# ML estimates for known or invented materials (not first-principles results)

Y-Pd-Sn compound Y6Pd5Sn in Cmmm, no. 65, (221) surface by ML-RPBE => DFT-RPBE adsorption energy E_ads of H -0.6 eV
Nd3Sm2Ga4Sb6Pt21(0001) slab in P-31m, no. 162 by ML-RPBE => DFT-RPBE adsorption energy E_ads of N 1.2 eV
Sc3Pd2Ge3 (scandium palladium germanide) in Cmcm, no. 63, (021) surface by an ML model of the study of adsorption in HSE06+D4 (starting from r2SCAN's structures) => adsorption energy of sulfur from HSE06 with the D4 dispersion correction -2.4 eV
Cu2FeIn2S5 (copper iron indium sulfide) in Cm, no. 8, (010) surface by an ML model of the study of adsorption in HSE06+D4 (starting from r2SCAN's structures) => adsorption energy of sulfur from HSE06 with the D4 dispersion correction 0.2 eV
Y5C2Te3(001) slab in I4/m, no. 87 by an ML model of the study of adsorption in HSE06 (starting from r2SCAN's structures) => OH adsorption energy (HSE06) -1.6 eV
Zn2AuO3 (zinc gold oxide) in C2/m, no. 12, (31-2) surface by ML-r2SCAN meta-GGA => DFT-r2SCAN adsorption energy of atomic nitrogen 2.3 eV
Ir12Si5 in P4/n, (100) surface by ML-RPBE => DFT-RPBE adsorption energy E_ads of C 2.0 eV
Ba3Mg2P4 (barium magnesium phosphide) in C2/m, no. 12, (201) surface by ML-RPBE => DFT-RPBE adsorption energy E_ads of O -0.8 eV
Cu-Ag compound Cu7Ag6 in R-3m, no. 166, (0001) surface by an ML model of the study of adsorption in HSE06+D4 (starting from r2SCAN's structures) => energy of adsorption of CH3 from the D4-corrected HSE06 hybrid functional 0.8 eV
KHGdTaO5(201) slab in P4/nmm, no. 129 by ML-RPBE => DFT-RPBE adsorption energy E_ads of C 4.8 eV
IrPdAu13 in P422, (100) surface by ML-r2SCAN meta-GGA => DFT-r2SCAN adsorption energy of atomic fluorine 0.4 eV
Li-Ir-Al compound LiIr4Al3 in I4/mmm, no. 139, (114) surface by an ML model of the study of adsorption in HSE06 (starting from r2SCAN's structures) => HSE06 ΔE_ads(H) -1.0 eV
Hf4Nb3V4N7 (hafnium niobium vanadium nitride) in P4/mmm, no. 123, (112) surface by an ML model of the study of adsorption in HSE06 (starting from r2SCAN's structures) => OH adsorption energy (HSE06) -2.2 eV
Li-Pd compound Li5Pd4 in P-3m1, no. 164, (0001) surface by ML-r2SCAN meta-GGA => DFT-r2SCAN adsorption energy of atomic hydrogen -0.7 eV
K4Au8Ga in C2/m, (113) surface by an ML model of the study of adsorption in HSE06+D4 (starting from r2SCAN's structures) => adsorption energy of sulfur from HSE06 with the D4 dispersion correction -1.4 eV
S4Pt3 in I-43d, (211) surface by an ML model of the study of adsorption in HSE06 (starting from r2SCAN's structures) => HSE06 ΔE_ads(H) -0.5 eV
LuPtN (lutetium platinum nitride) in F-43m, no. 216, (110) surface by ML-RPBE => DFT-RPBE adsorption energy E_ads of O -0.3 eV
Cu-In compound Cu3In in P63/mmc, no. 194, (10-10) surface by ML-RPBE => DFT-RPBE adsorption energy E_ads of H -0.1 eV
Nb5B3 (niobium boride) in P-1, no. 2, (11-1) surface by ML-RPBE => DFT-RPBE adsorption energy E_ads of C 0.7 eV
NaCaAs (sodium calcium arsenide) in P-62m, no. 189, (11-21) surface by ML-RPBE => E_ads of OH (RPBE) -1.0 eV
CCdTS(001) slab in I-42m, no. 121 by ML-RPBE => E_ads of OH (RPBE) 1.4 eV
Ta5SnB2 in I4/mcm, (332) surface by an ML model of the study of adsorption in HSE06 (starting from r2SCAN's structures) => OH adsorption energy (HSE06) -2.2 eV
Zr12V3Ni9Ge13 (zirconium vanadium nickel germanide) in C2/m, no. 12, (101) surface by an ML model of the study of adsorption in HSE06 (starting from r2SCAN's structures) => HSE06 ΔE_ads(F) -2.4 eV
Ni2Rh in P63/mmc, (0001) surface by ML-RPBE => DFT-RPBE adsorption energy E_ads of O 0.4 eV